Wherever a method is named below, the value is a machine-learned estimate of what it would give, not a calculation or measurement. Some random noise has been added.

[ML-HSE06] The total vacancy-dopant binding energy for the TeSb2V complex in silicon (remark: all defects neutral) is 5.8 eV.
With ML-HSE06, the overall cluster binding energy (all species neutral, positive when more stable than the fully separated parts) for the vacancy-dopant cluster S2Al2V in silicon is 7.42 eV.
Our ML-HSE06 estimate of the pair binding strength (energy by which the neutral pair lies below its separate neutral constituents) for an extra N atom between lattice sites next to an extra B atom between lattice sites in SiGe, ordered as zinc blende (the real alloy is random) is about 2.9 eV.
Note that the ML-r2SCAN segregation energy (negative when the best interface site is more stable than a site inside the semiconductor) for substitutional Mg at the Si(111) face beneath a layer of Li (remark: an idealized interface) is -1.53 eV.
Density functional theory with ML-HSE06 puts the overall binding energy for the dopant-decorated vacancy GaBe2V in Ge (remark: all defects neutral) at about 2.31 eV.
